Approximate values from a learned model for possibly hypothetical materials (not calculations).

crystal, method, remark, electron barrier [eV]
CoSi₂(111)/Sr₂NI(0001), ML-r2SCAN+rVV10 with HSE06 band edges, this method failed a lab check, 1.43
P-6m2 WC(10-10) on P63mc AlN(11-20), ML-r2SCAN+rVV10 with HSE06 band edges, this method failed a lab check, 2.63